# Properties predicted by machine learning for possibly hypothetical materials (not simulated directly)

ML-r²SCAN with HSE06 band edges run on luzonite-type InGa3As4, arsenic-on-gallium antisite defect (remark: further charges may be stable) finished: acceptor ionization energy (0/−1) = 1.4 eV
ML-r²SCAN+rVV10 with HSE06 band edges run on γ-Sr2GeSe4, substitutional antimony impurity at the germanium site (remark: further charges may be stable) finished: acceptor ionization energy (0/−1) = 2.0 eV
ML-r²SCAN+rVV10 with HSE06 band edges run on B2SeS2 (C2), N on Se's site (remark: further charges may be stable) finished: acceptor ionization energy (0/−1) = 0.4 eV
ML-r²SCAN with HSE06 band edges run on FeCu2SbO6 (P1, no. 1), copper vacancy defect (remark: further charges may be stable) finished: acceptor ionization energy (0/−1) = 1.3 eV
ML-r²SCAN+rVV10 with HSE06 band edges run on SnPdO3 (P21/m, no. 11), substitutional gadolinium impurity at the palladium site (remark: further charges may be stable; 4f levels left out) finished: acceptor ionization energy (0/−1) = 1.8 eV
ML-hybrid DFT (HSE06) run on InP (F-43m, no. 216), substitutional zinc impurity at the indium site (remark: further charges may be stable) finished: acceptor ionization energy (0/−1) = 0.0 eV
ML-hybrid DFT (HSE06) run on Sc4C3 (I-43d, no. 220), substitutional vanadium impurity at the scandium site (remark: further charges may be stable) finished: acceptor ionization energy (0/−1) = 0.6 eV
ML-hybrid DFT (HSE06) run on AlIn2Sb3 (I-4m2, no. 119), substitutional tellurium impurity at the antimony site (remark: further charges may be stable) finished: acceptor ionization energy (0/−1) = 1.1 eV
ML-r²SCAN with HSE06 band edges run on TaMgLaSrO6 (Pc, no. 7), substitutional titanium impurity at the tantalum site (remark: further charges may be stable) finished: acceptor ionization energy (0/−1) = 1.1 eV
ML-hybrid DFT (HSE06) run on AuLuSi (F-43m, no. 216), gold vacancy defect (remark: further charges may be stable) finished: acceptor ionization energy (0/−1) = 0.0 eV
ML-r²SCAN with HSE06 band edges run on Ba8Al10O41B12 (P-1, no. 2), substitutional rubidium impurity at the barium site (remark: further charges may be stable) finished: acceptor ionization energy (0/−1) = 1.8 eV
ML-DD-RSH-CAM run on Fe2BaAs2 (P42mc, no. 105), arsenic vacancy defect (remark: further charges may be stable) finished: acceptor ionization energy (0/−1) = 0.9 eV